Learned estimates of DFT results for possibly hypothetical materials (not calculations).

* Fe3PuRb3F16 in Cm: ML-r2SCAN+U formation energy -3.07 eV/atom
* LaAs2 in P21/c, Te on As's site, in the growth that favours it most: ML-r2SCAN+rVV10 with HSE06 band edges (remark: further charges may be stable) formation energy with Fermi level in mid gap 0.79 eV
* Sr2SiSe4 in Cmm2, (010) surface, from the bulk band edges: ML-HSE06 ionization potential 4.83 eV
* a-HfO2–largely disordered Ca3Mo interface: ML-r²SCAN (remark: a learned potential made the glass) unrelaxed work of separation 3.42 J/m²
* Sc2Ga5B4 in Fmmm: ML-r²SCAN mean linear thermal expansion at 300 K 12.7 ppm/K
* RbNpS2 in P63/mmc: ML-r2SCAN+rVV10 hole mass 1.08 m_e
* Ca7Si7C5N18 (10-1) surface in P21/c, from the bulk band edges: ML-r²SCAN ionization potential 4.25 eV
* PdBi2Se4 bilayer: ML-r2SCAN+rVV10 (remark: this method failed a lab check) work of separation 0.385 J/m²
* interface of Ga0.4375In0.5625As with AlAs on a (001) InP substrate: ML-HSE06 + SOC (remark: this method failed a lab check) hole barrier from the first layer into the second 0.41 eV
* Gd3Ga5Bi2Te15 in P-3: ML-r²SCAN shear modulus 12.1 GPa
* ZnSe/Si0.6875Ge0.28125Sn0.03125 on InP(001): ML-HSE06 + SOC (remark: this method failed a lab check) hole barrier from the first layer into the second -1.00 eV
* In2Zr6C (001) surface in P4/mmm: ML-RPBE adsorption energy of C by RPBE 0.14 eV
* AlGaAu2Sr in P4/nmm, Ga vacancy (V_Ga) diffusion, path: the easiest: ML-r2SCAN on a learned potential's paths migration barrier 1.24 eV
* GaTa21ThSi4 in Imma: ML-r²SCAN predicted band gap 0.00 eV
* CuNaKF6 in P312: ML-r²SCAN electron effective mass 23.6 m_e
* Fe13Ge2 in C2/m: ML-r²SCAN plasma frequency 4.45 eV
* a-Ga0.5Si0.5O0.39N0.91/Si stack: ML-r2SCAN with hybrid band edges (remark: a learned potential made the glass; this method failed a lab check) electron barrier 0.67 eV
* Mn5Ir in P-62m: ML-r2SCAN+D4 bulk modulus 113 GPa
* Cs2OsO3 in Cccm: ML-r2SCAN+U predicted band gap 1.65 eV
* La3ErB4H24 in P-3: ML-r2SCAN+rVV10 formation energy -0.45 eV/atom
* film of fcc Pd(110) on orthorhombic antiperovskite Sr3SiO(100): ML-r2SCAN+rVV10 with HSE06 band edges (remark: this method failed a lab check) electron barrier 0.69 eV
* OsReScO6 in R-3m: ML-r²SCAN formation energy -1.99 eV/atom
* Tm8AlGe7PdRu7 in R3m: ML-r2SCAN, quasi-harmonic to first order mean linear thermal expansion at 300 K by r2SCAN 9.3 10⁻⁶/K
* MnLa2Te4 in R-3m, neutral Mn monovacancy (V_Mn), Mn-rich: ML-r2SCAN+rVV10 formation energy 1.42 eV
* Pt2CoAlTb3 in Cmce: ML-r²SCAN plasma frequency 2.32 eV
* CoZrLiSi in F-43m, Zr on the Co site (Zr_Co): ML-HSE06 (remark: further charges may be stable) transition level above valence band (+1/0) 1.08 eV
* Cd4Y2C2O7F8 in P4/nmm: ML-r²SCAN electronic permittivity 2.83
* Sc2LaO4 (011) surface in Cmcm: ML-RPBE adsorption energy of C by RPBE 2.79 eV
* InAl3Ba6As8 in C2/m: ML-r2SCAN+rVV10 predicted band gap 0.96 eV
* V2O5 (vanadium pentoxide) in Pmmn, F atom occupying an O lattice site (F_O): ML-DD-RSH-CAM (remark: further charges may be stable) transition level above valence band (+1/0) 2.34 eV
* C49 ZrSi2(010) deposited on rhombohedral NaTlO2(10-14): ML-r2SCAN+rVV10 (remark: this method failed a lab check) work of separation 3.14 J/m²
* AlSrBa2 in P4/mmm: ML-r²SCAN resistivity at 300 K 56 μΩ cm